In27Ge4Te69 glass (at.%) was studied in ML-r2SCAN+rVV10 (remark: a learned potential made the glass), where its E-modulus equals 23.8 GPa. Within ML-r2SCAN, Sr4CuZn2 [I4/mmm, no. 139] is found to have an enthalpy of formation of -0.05 eV per atom. Si0.75Ge0.25/Si0.25Ge0.75 on Si(001) was studied in ML-HSE06+SOC (remark: this method failed a lab check), where its conduction band offset ΔEc (positive if lower in the first layer) equals 0.19 eV. V_F in LaNbSnF10 [P1, no. 1] was studied in ML-DD-RSH-CAM (remark: further charges may be stable), where its ε(0/-) − Ev equals 5.81 eV. NdSbSiO6 [P312, no. 149] (T = 300 K) was studied in ML-r2SCAN+U, where its isotopically pure lattice thermal conductivity equals 10.5 W/mK. Within ML-r2SCAN, Mg3AlCo8 [R3m, no. 160] is found to have an enthalpy of formation of -0.01 eV per atom. Pt5In3 [R3m] was studied in ML-r2SCAN, where its predicted bandgap equals 0.00 eV. Li6Zn3Cu2Ni2Sn3 [Ima2, no. 46] was studied in ML-r2SCAN, where its resistivity ρ at 300 K equals 16.5 μΩ·cm. Within ML-r2SCAN, the (010) surface of La2Mg3Ag [Pmm2] is found to have a vacuum work function of 3.22 eV. Within an ML model of the study of a defect (r2SCAN, against HSE06's band edges), Ni_i in SrMg2O3 [Immm, no. 71] (remark: further charges may be stable) is found to have a defect formation energy for a midgap Fermi level, minimized over the allowed atomic chemical potentials of 3.30 eV. Rb6Ta3CdS3Br17 [R-3] was studied in ML-r2SCAN+rVV10, where its mh equals 3.3 m0. Rh(VO)2(PO4)2·4H2O [P-1] was studied in ML-r2SCAN+U and HSE06, where its high-frequency relative permittivity equals 3.09. La0.63Y0.37O1.327N0.115 glass was studied in ML-r2SCAN+rVV10 (remark: a learned potential made the glass), where its energy of formation from the elements equals -3.49 eV per atom. the Pt3Sn(111)–ML tin monoxide interface was studied in ML-r2SCAN+rVV10, where its unrelaxed work of adhesion equals 1.92 J m⁻². Within ML-r2SCAN+rVV10, monolayer PbI2 on TaN(110) is found to have an unrelaxed work of adhesion of 2.37 J m⁻². Ta4Si3 [C2/m] was studied in ML-r2SCAN, where its enthalpy of formation equals -0.49 eV per atom. Neutral V_O in Al2IrO5 [P-3m1, no. 164] (in the oxygen-rich limit) was studied in ML-r2SCAN, where its defect formation enthalpy ΔHf equals 3.61 eV. Within ML-r2SCAN+rVV10, Al5C95 glass (at.%, 2.987 g/cc) (remark: a learned potential made the glass) is found to have an energy of formation from the elements of 0.57 eV per atom. Within ML-r2SCAN+rVV10, quasi-harmonic to first order, Ba2Ge [P-62m, no. 189] is found to have a direction-averaged linear expansion coefficient αL(300 K) computed with the r2SCAN functional of 17.1 ×10⁻⁶ K⁻¹. Within ML-r2SCAN+rVV10, silica(001) (I-42d)/copper antimony disulfide (001) (remark: this method failed a lab check) is found to have a work of separation (WoS) of 1.10 J m⁻². Within ML-DD-RSH-CAM, interstitial Li in Li2SrCr2Se5 [P1] (remark: further charges may be stable) is found to have an ε(+/0) − Ev of 1.62 eV. Within ML-r2SCAN and r2SCAN+rVV10, SrAgBiS3 [P21/m] is found to have a high-frequency relative permittivity of 7.52. PdCu [R-3m] was studied in ML-r2SCAN, where its resistivity ρ at 300 K equals 3.20 μΩ·cm. Within ML-r2SCAN, LaZn3Ga [Cmme, no. 67] is found to have a plasma energy of 4.93 eV. (WO3)0.67(CaO)0.14(GeO2)0.12(SiO2)0.07 glass was studied in ML-r2SCAN (remark: a learned potential made the glass), where its total dielectric constant (electronic + ionic) equals 9.0. In0.5Al0.1875Ga0.3125As/In0.5625Al0.4375As0.3125P0.6875 on In0.3Ga0.7As(001) was studied in ML-HSE06+SOC (remark: this method failed a lab check), where its conduction band offset ΔEc (positive if lower in the first layer) equals 0.54 eV. Within ML-r2SCAN, a neutral S vacancy in Cd2SeS [P-4m2] (S-rich) is found to have a defect formation enthalpy ΔHf of 3.00 eV. Pd3V2S8 [Pbam, no. 55] was studied in ML-r2SCAN, where its G-modulus equals 17.5 GPa. As2OS2 [P21/c, no. 14] was studied in ML-r2SCAN+rVV10, where its predicted bandgap equals 1.82 eV. Within ML-r2SCAN, the (0001) surface of Re3B [R-3c] is found to have a surface energy per unit area of 2.72 J m⁻². Within ML-r2SCAN, the (10-10) TaUC2 surface [P63/mmc, no. 194] is found to have a vacuum work function of 3.10 eV. Within ML-r2SCAN, (SiO2)0.788(Y2O3)0.164(Sc2O3)0.024(Al2O3)0.024 glass (remark: a learned potential made the glass) is found to have a predicted band gap including tail states of 4.68 eV.